Machine-learning estimates, not calculations

According to estimated DFT-HSE06, Se on O's site next to Y on Hf's site in monoclinic HfO2 in P21/c (remark: shallow levels aren't counted) has a transition level (3+/+) above Ev of 1.41 eV.
According to ML-predicted DFT-HSE06, Ga on Zr's site next to In on Zr's site in monoclinic ZrO2 in P21/c has a pairing energy ((Ga_Zr–In_Zr)′′ formed from Ga_Zr′ + In_Zr′, isolated defects minus complex) of -0.02 eV.
According to ML-DFT-HSE06, a Cl-for-C substitution neighboring a N-for-C substitution (Cl_C–N_C) in zinc-blende SiC (remark: shallow levels aren't counted) has a double donor level (2+/+) above Ev of 1.95 eV.